## lead orthophosphate (R-3m)
ML-r2SCAN+rVV10 shifted to the HSE06 gap results
refractive index at 589 nm: 2.1

## caesium magnesium phosphate (P21/c)
ML-r2SCAN shifted to the HSE06 gap results
refractive index at 589 nm: 1.6

## C4H5N5O2 (P21/c)
ML-r2SCAN shifted to the HSE06 gap results
refractive index at 589 nm: 1.7

## MgS2 (Cmcm)
ML-r2SCAN shifted to the HSE06 gap results
refractive index at 589 nm: 2.3

## K5Rb3Ca7Cl22 (C2)
ML-r2SCAN+rVV10 shifted to the HSE06 gap results
refractive index at 589 nm: 1.6

## NaCoNbO4 (Pnma)
ML-r2SCAN+U shifted to the HSE06 gap results
refractive index at 589 nm: 2.0

## SrSc2Te4 (Cmcm)
ML-r2SCAN shifted to the HSE06 gap+SOC results
refractive index at 589 nm: 3.7

## C13H9Br2N5O2Bi (P-1)
ML-r2SCAN+rVV10 shifted to the HSE06 gap results
refractive index at 589 nm: 2.1

## K3NaU2Te6 (C2/m)
ML-r2SCAN+rVV10 shifted to the HSE06 gap results
refractive index at 589 nm: 2.7

## AlBO3 (P21/c)
ML-r2SCAN shifted to the HSE06 gap results
refractive index at 589 nm: 1.7

## KNaTiF6 (P21/c)
ML-r2SCAN shifted to the HSE06 gap results
refractive index at 589 nm: 1.5

## TiV(PO4)3 (R3c)
ML-r2SCAN shifted to the HSE06 gap results
refractive index at 589 nm: 2.3